Surrogate-model predictions

{"compound": "hexagonal Ru (0001) covered by hexagonal MnSb (10-10)", "method": "ML-predicted r2SCAN+rVV10", "interfacial work of separation [J m⁻²]": 2.91}
{"compound": "trigonal GeO2 (01-11) covered by cubic LaNi2 (100)", "method": "ML-predicted r2SCAN+rVV10", "remark": "this method failed a lab check: work of separation", "interfacial work of separation [J m⁻²]": 3.56}
{"compound": "Pmmn Cu3Al(001) on Fm-3m Al(100)", "method": "ML-predicted r2SCAN+rVV10", "interfacial work of separation [J m⁻²]": 2.68}
{"compound": "orthorhombic P (010) covered by thortveitite-type Lu2Si2O7 (110)", "method": "ML-predicted r2SCAN+rVV10", "interfacial work of separation [J m⁻²]": 0.3}
{"compound": "orthorhombic Gd3NbO7 (010) covered by orthorhombic FeSe2 (010)", "method": "ML-predicted r2SCAN+rVV10", "interfacial work of separation [J m⁻²]": 0.84}
{"compound": "rhombohedral TlErS2 (0001) covered by cubic PtAl (100)", "method": "ML-predicted r2SCAN+rVV10", "remark": "this method failed a lab check: work of separation", "interfacial work of separation [J m⁻²]": 0.49}
{"compound": "monoclinic TaS3 (10-2) covered by tetragonal Nb3B2 (100)", "method": "ML-predicted r2SCAN+rVV10", "interfacial work of separation [J m⁻²]": 2.61}
{"compound": "YB6 (111)–Y (0001) interface", "method": "ML-predicted r2SCAN+rVV10", "remark": "this method has passed no lab check, and failed one on pairs that react", "interfacial work of separation [J m⁻²]": 2.48}
{"compound": "cubic SnF3 (100) covered by orthorhombic SrBi2Ta2O9 (100)", "method": "ML-predicted r2SCAN+rVV10", "interfacial work of separation [J m⁻²]": 0.81}
{"compound": "I4/mmm TiAl3(112) on P63/mmc Lu(10-10)", "method": "ML-predicted r2SCAN+rVV10", "interfacial work of separation [J m⁻²]": 2.78}
{"compound": "fcc Pt (100) covered by hexagonal Hf5Al3N (10-10)", "method": "ML-predicted r2SCAN+rVV10", "interfacial work of separation [J m⁻²]": 6.18}
{"compound": "Pm-3n V3Si(110) on P212121 Ag2GeO3(001)", "method": "ML-predicted r2SCAN+rVV10", "remark": "this method failed a lab check: work of separation", "interfacial work of separation [J m⁻²]": 4}